ML estimates for real and hypothetical materials (not first-principles results).

Crystal & Space group & Method & Remark & Result \\
\hline
stack of two AgTe monolayers & - & ML-r2SCAN+rVV10 & this method failed a lab check & interlayer separation energy 0.37 J/m² \\
Ag2TiTeO6 & P-31c, No. 163 & ML-r²SCAN & - & estimated bandgap 1.1 eV \\